film of crystalline Cu$_{3}$Pd on hafnium oxide by ML-r2SCAN (remark: a learned potential made the glass) → rigid work of separation 0.96 J m-2